| formula | symmetry | theory | energy of formation [eV per atom] |
|---|---|---|---|
| CaCu2O2 | P4_12_12, no. 92 | ML-r²SCAN+rVV10 | -1.60 |
| SiPS3 | R-3, no. 148 | ML-r²SCAN+rVV10 | -0.42 |
| SrFe2F8 | C2/m | ML-DFT (r2SCAN) | -3.05 |
| GaSnBi2Sb4Se13 | C2/c | ML-r²SCAN+rVV10 | -0.35 |